Predictions of a model fitted to DFT for possibly hypothetical materials (not simulated directly)

We ran ML-r2SCAN on AlZr3N5 (P-31m) and found that its Young's modulus is 233 GPa. We ran ML-PBEsol on Pt7RuBi (P3m1) and found that its Young's modulus is 137 GPa. We ran ML-r2SCAN on NaHfAg4F14 (C2/m) and found that its Young's modulus is 48.0 GPa. When Cs4ZnBi2 (R-3m) is calculated with ML-r²SCAN+rVV10, the Young's modulus is 11.7 GPa. When Ta16ZnCr7InO49 (R-3) is calculated with ML-r2SCAN, the Young's modulus is 219 GPa. When Cs3YBr6 (P2_1/c) is calculated with ML-r2SCAN, the Young's modulus is 13.8 GPa. When MgAl2SiO6 (Pnma) is calculated with ML-r2SCAN, the Young's modulus is 274 GPa. We ran ML-r²SCAN+U on La3AcTi4O14 (R-3m) and found that its Young's modulus is 249 GPa. We ran ML-r²SCAN+rVV10 on KYPo2 (P6_3/mmc) and found that its Young's modulus is 44.3 GPa. We ran ML-r2SCAN on Sc4NiRu2 (R-3m) and found that its Young's modulus is 98 GPa. When Ni8Cd6Te (P4/mmm) is calculated with ML-r2SCAN, the Young's modulus is 109 GPa. We ran ML-r²SCAN+rVV10 on ZnSn (C2/m) and found that its Young's modulus is 60 GPa. We ran ML-r2SCAN on Co6Mg2C (P4/mmm) and found that its Young's modulus is 191 GPa. We ran ML-r²SCAN+rVV10 on Sr5In2Sn3P5 (P-3m1) and found that its Young's modulus is 65 GPa. We ran ML-LDA on DyCuZn5 (P4/mmm) and found that its Young's modulus is 112 GPa. When MgMoN2 (R-3m) is calculated with ML-PBEsol, the Young's modulus is 420 GPa.